formula; functional; remark; result
a-Al9Ga5Te86; ML-HSE06; a learned potential made the glass; estimated E_gap (excl. tail states) 1.24 eV
amorphous 75SiO2–12.5Al2O3–12.5La2O3 (mol%); ML-r2SCAN; a learned potential made the glass; estimated Eg (with band tails) 4.40 eV
amorphous Sb53Al47 oxide; ML-HSE06; a learned potential made the glass; estimated Eg (with band tails) 3.88 eV
amorphous 81SiO2–11.3Al2O3–7.7La2O3 (mol%); ML-r2SCAN; a learned potential made the glass; estimated Eg (with band tails) 4.38 eV
a-Si0.56Al0.35Y0.09O1.024N0.504; ML-r2SCAN; a learned potential made the glass; estimated Eg (with band tails) 3.53 eV
amorphous As98Ti2 oxide; ML-r2SCAN; a learned potential made the glass; estimated Eg (with band tails) 3.18 eV
amorphous As38Ga8Si4Se38Te12; ML-r²SCAN+D3; a learned potential made the glass; estimated E_gap (excl. tail states) 1.46 eV
a-Si22Sb18Br60; ML-r²SCAN+D3; a learned potential made the glass; estimated E_gap (excl. tail states) 1.90 eV
amorphous Si90Mg10 oxynitride with 18% N; ML-r2SCAN; a learned potential made the glass; estimated Eg (with band tails) 3.91 eV
a-Ga20Ge12Se68; ML-HSE06; a learned potential made the glass; estimated E_gap (excl. tail states) 2.14 eV
amorphous Sb73Sr21Ta6 oxide; ML-HSE06; a learned potential made the glass; estimated Eg (with band tails) 3.78 eV
a-Ge15As15Sb18Te47Se5; ML-HSE06; a learned potential made the glass; estimated E_gap (excl. tail states) 1.34 eV